Calculated results with some random noise added

Formula; Symmetry; Case; Method; Remark; Defect-pair binding energy for S_O(+8) + Sn_Hf(0) → S_O–Sn_Hf(+8) [eV]
monoclinic HfO2; P21/c; nearest-neighbour pair of the Sn-on-Hf substitution and a single S atom replacing O; approximate HSE06; "S_O–Sn_Hf(+8) has rearranged away from the named sites; the host may rearrange around S_O–Sn_Hf(+8); S_O–Sn_Hf(+8) may not be converged; S_O(+8) may not be converged; a level of S_O–Sn_Hf may be missing"; -0.15